# Estimates from a network trained on simulations for real and hypothetical materials

ML-DFT (r2SCAN) gives monoclinic Ir13Ni7In5Y3(001) surface (C2/m, no. 12) a surface energy of 1.73 J m⁻².
ML-r²SCAN+rVV10 predicts that the (011) surface of NOF3 (Pnma) has a surface energy of 0.09 J m⁻².
ML-DFT (r2SCAN) gives orthorhombic RuB3 (Pmm2, no. 25) an estimated band gap of 0.00 eV.
ML-DFT (r2SCAN) gives hexagonal SrY4BTe3Pd9 (P-62m, no. 189) a resistivity ρ at 300 K of 61 uOhm cm.